Machine-learning estimates, not calculations

Task: estimate the ML-estimated hybrid DFT (HSE06) result for a nearest-neighbor Ti_Hf–Cd_Hf pair in monoclinic hafnium oxide in P2₁/c.
Answer: association energy (positive = bound) for neutral pair from neutral constituents 0.33 eV

Q: What does estimated hybrid DFT (HSE06) give for a nearest-neighbor In_W–In_W pair in 2H-tungsten diselenide?
A: The association energy (positive = bound) for In_W⁻ + In_W⁰ → (In_W-In_W)⁻ is 0.24 eV.

Task: estimate the ML-hybrid DFT (HSE06) result for a nearest-neighbor Mg_Zr–C_Zr pair in monoclinic zirconia in P2₁/c.
Answer: association energy (positive = bound) for C_Zr⁴⁻ + Mg_Zr²⁻ → (C_Zr-Mg_Zr)⁶⁻ -0.93 eV

Task: estimate the ML-hybrid DFT (HSE06) result for a nearest-neighbor S_C–Ge_C pair in 3C-silicon carbide.
Answer: association energy (positive = bound) for EF at midgap -0.11 eV

Task: estimate the ML-hybrid DFT (HSE06) result for a nearest-neighbor Se_N–La_Ga pair in α-gallium nitride.
Answer: association energy (positive = bound) for La_Ga⁺ + Se_N⁺ → (La_Ga-Se_N)²⁺ -0.29 eV

Task: estimate the ML-estimated hybrid DFT (HSE06) result for Cd on Si's site next to interstitial N in α-quartz SiO2 in P3221.
Answer: association energy (positive = bound) for Cd_Si⁻ + Nᵢ⁰ → (Cd_Si-Nᵢ)⁻ 3.02 eV

Task: estimate the ML-predicted hybrid DFT (HSE06) result for a nearest-neighbor Fᵢ–Hf_Zn pair in sphalerite (zinc sulfide).
Answer: association energy (positive = bound) for Hf_Zn⁰ + Fᵢ⁻ → (Hf_Zn-Fᵢ)⁻ 0.48 eV

Q: What does surrogate hybrid DFT (HSE06) give for a nearest-neighbor O_Te–In_Cd pair in zinc-blende cadmium telluride?
A: The association energy (positive = bound) for EF at the CBM is 0.12 eV.

Q: What does ML-estimated hybrid DFT (HSE06) give for a nearest-neighbor Mg_Ge–Li_Ge pair in rutile germanium dioxide?
A: The association energy (positive = bound) for EF at midgap is -0.45 eV.

Task: estimate the ML-estimated hybrid DFT (HSE06) result for a nearest-neighbor Beᵢ–Al_Zn pair in wurtzite zinc oxide.
Answer: association energy (positive = bound) for neutral pair from neutral constituents -0.94 eV

Q: What does estimated hybrid DFT (HSE06) give for a nearest-neighbor Niᵢ–Nᵢ pair in diamond cubic silicon in Fd-3m?
A: The association energy (positive = bound) for EF at the CBM is 0.86 eV.

Q: What does ML-predicted hybrid DFT (HSE06) give for a nearest-neighbor Kᵢ–Ti_Al pair in wurtzite aluminum nitride?
A: The association energy (positive = bound) for Ti_Al⁰ + Kᵢ⁺ → (Ti_Al-Kᵢ)⁺ is 0.35 eV.

Q: What does ML-estimated hybrid DFT (HSE06) give for a nearest-neighbor La_Al–Ga_Al pair in corundum (alumina)?
A: The association energy (positive = bound) for Ga_Al⁰ + La_Al⁺ → (Ga_Al-La_Al)⁺ is 0.19 eV.

Q: What does estimated hybrid DFT (HSE06) give for As on N's site next to interstitial F in Si2N2O in Cmc21?
A: The association energy (positive = bound) for As_N⁺ + Fᵢ⁰ → (As_N-Fᵢ)⁺ is 2.7 eV.

Q: What does estimated hybrid DFT (HSE06) give for Al on La's site next to Sn on La's site in hexagonal La2O3 in P-3m1?
A: The association energy (positive = bound) for Al_La⁰ + Sn_La³⁻ → (Al_La-Sn_La)³⁻ is 0.35 eV.

Q: What does ML-estimated hybrid DFT (HSE06) give for a nearest-neighbor K_Si–C_N pair in beta-silicon nitride in P6₃/m?
A: The association energy (positive = bound) for C_N⁺ + K_Si⁰ → (C_N-K_Si)⁺ is 2.82 eV.

Task: estimate the ML-estimated hybrid DFT (HSE06) result for a nearest-neighbor Liᵢ–S_C pair in cubic carbon (C) in Fd-3m.
Answer: association energy (positive = bound) for S_C⁰ + Liᵢ⁰ → (S_C-Liᵢ)⁰ 2.78 eV

Task: estimate the estimated hybrid DFT (HSE06) result for Ag on B's site next to Sc on B's site in BN in F-43m.
Answer: association energy (positive = bound) for neutral pair from neutral constituents 0.78 eV

Task: estimate the ML-predicted hybrid DFT (HSE06) result for a nearest-neighbor Re_Mo–Ca_Mo pair in 2H-molybdenum disulfide.
Answer: association energy (positive = bound) for Ca_Mo⁻ + Re_Mo⁺ → (Ca_Mo-Re_Mo)⁰ 0.71 eV

Q: What does ML-estimated hybrid DFT (HSE06) give for Cl on O's site next to interstitial Cr in β-Ga2O3 in C2/m?
A: The association energy (positive = bound) for Cl_O⁺ + Crᵢ²⁺ → (Cl_O-Crᵢ)³⁺ is -0.88 eV.

Task: estimate the ML-estimated hybrid DFT (HSE06) result for a nearest-neighbor Crᵢ–Mo_In pair in bixbyite indium oxide in Ia-3.
Answer: association energy (positive = bound) for Mo_In⁺ + Crᵢ⁺ → (Mo_In-Crᵢ)²⁺ 0.34 eV

Task: estimate the estimated hybrid DFT (HSE06) result for a nearest-neighbor Oᵢ–P_O pair in monoclinic HZO (HfZrO₄) in Pc (an ordered alloy).
Answer: association energy (positive = bound) for P_O⁵⁺ + Oᵢ⁰ → (P_O-Oᵢ)⁵⁺ 3.58 eV

Task: estimate the ML-estimated hybrid DFT (HSE06) result for C on O's site next to Si on Ti's site in tetragonal SrTiO3 in I4/mcm.
Answer: association energy (positive = bound) for C_O⁴⁺ + Si_Ti⁰ → (C_O-Si_Ti)⁴⁺ 0.93 eV

Q: What does ML-predicted hybrid DFT (HSE06) give for a nearest-neighbor O_As–Al_Ga pair in cubic gallium arsenide?
A: The association energy (positive = bound) for Al_Ga⁰ + O_As⁺ → (Al_Ga-O_As)⁺ is 0.4 eV.